These calculated values have been blurred a little, so none is exact

At the approximate HSE06 level, a single As atom replacing Si and a single C interstitial side by side in silicon shows a +1/0 level below the conduction band minimum of 0.13 eV. At the approximate HSE06 level, the N-on-O substitution and the N-on-O substitution on neighbouring sites in α-Al2O3 (remark: the host may rearrange around N_O–N_O(+3)) shows a transition level below conduction band (+3/+2) of 6.81 eV. At the approximate HSE06 level, the first-neighbour pair formed by a single Si atom replacing As and Ga at a site normally held by As in zinc-blende GaAs shows a 0/-1 transition level relative to the CBM (downward) of 0.77 eV. At the approximate HSE06 level, S vacancy in zinc-blende ZnS shows a charge transition level (-1/-2) below the conduction band minimum of 0.57 eV.